# Output of a DFT surrogate for real and hypothetical materials

YCeIr2 in Pmmn, No. 59 was studied in ML-r2SCAN meta-GGA, where its unsigned degree of spin polarisation at E_F equals 10.6 %.